Values estimated by a neural network for known or invented materials.

At the ML-r2SCAN+rVV10 with HSE06 band edges level, Im-3m V(110) on Fm-3m BaS(100) (remark: this method failed a lab check) shows an electron barrier of 0.00 eV.